# Values estimated by a neural network for real and hypothetical materials (not simulated directly)

According to ML-HSE, CdAsO2Br (space group P21/m, #11) has a predicted band gap of 3.5 eV. According to ML-HSE, AlKO2 (space group Ima2, #46) has a predicted band gap of 5.6 eV. At the ML-DD-r2SCANH with spin-orbit coupling level, ZnF2 (space group I-42d, #122) shows a predicted band gap of 10.0 eV. At the ML-HSE06+D3 level, SnInAuSe3 (space group Cmcm, #63) shows a predicted band gap of 0.7 eV. According to ML-HSE, SnMg3Fe2Ni2 (space group P63/mmc, #194) has a predicted band gap of 0.0 eV. At the ML-HSE level, GeZr2O6 (space group P21/c, #14) shows a predicted band gap of 5.5 eV. According to ML-DD-r2SCANH with spin-orbit coupling, Ag3PO4 (space group R3m, #160) has a predicted band gap of 2.6 eV. At the ML-HSE level, Ti8AgCu3S16 (space group P3m1, #156) shows a predicted band gap of 0.0 eV. According to ML-HSE, SnRbS3 (space group P-1, #2) has a predicted band gap of 2.5 eV. At the ML-GW (G₀W₀@r2SCAN) level, InMnYS3 (space group Cmcm, #63) shows a predicted band gap of 2.6 eV. At the ML-HSE level, Al8In3SbP12 (space group P1, #1) shows a predicted band gap of 0.9 eV. At the ML-HSE level, GaRhNd (space group P63/mmc, #194) (remark: 4f levels left out) shows a predicted band gap of 0.0 eV. At the ML-HSE level, PuNpNa2S4 (space group P2/m, #10) shows a predicted band gap of 1.4 eV. According to ML-HSE, SrLaInS4 (space group P21) has a predicted band gap of 3.0 eV. According to ML-HSE, V3Zn6In2Sn (space group P2/m) has a predicted band gap of 0.0 eV. According to ML-HSE, WCa2O5 (space group Pnma, #62) has a predicted band gap of 4.2 eV. At the ML-G0W0 with spin-orbit coupling level, CsGeBr3 (space group R3m, #160) shows a predicted band gap of 1.9 eV. At the ML-HSE level, InZnS2F (space group I-4, #82) shows a predicted band gap of 2.7 eV. According to ML-HSE, La21Rb2N17 (space group P-1, #2) has a predicted band gap of 0.0 eV. According to ML-HSE, AuZnSr2P2 (space group P-6m2, #187) has a predicted band gap of 0.0 eV. At the ML-HSE level, Zr2PbBa3O9 (space group P-3m1, #164) shows a predicted band gap of 4.2 eV. According to ML-HSE, PbBi5O7(VO3)4Cl (space group P1) has a predicted band gap of 3.0 eV. According to ML-HSEsol, Cu2Na4O3 (space group Cmcm, #63) has a predicted band gap of 2.8 eV. According to ML-HSE, NbCuAu3As3 (space group P3) has a predicted band gap of 0.0 eV. According to ML-HSE, Hf4Li3Na9Ge2O18 (space group P1, #1) has a predicted band gap of 5.3 eV. According to ML-HSE, Ca8Ti7H4O20 (space group P1) has a predicted band gap of 3.2 eV. At the ML-HSE level, Rh6SrBa2O18 (space group Cmcm, #63) shows a predicted band gap of 0.0 eV. According to ML-HSE, NaPrEr2Ge4O13 (space group P3c1) (remark: 4f levels left out) has a predicted band gap of 5.1 eV. According to ML-HSE, BrF (space group I4mm) has a predicted band gap of 3.0 eV. According to ML-HSE, ZnIn4P4Se (space group Fmm2) has a predicted band gap of 1.4 eV. At the ML-HSE level, La6Ba2SiSe6S7 (space group C2, #5) shows a predicted band gap of 2.6 eV. According to ML-HSE, Mo8Eu4RbCs3O32 (space group F222, #22) has a predicted band gap of 3.2 eV.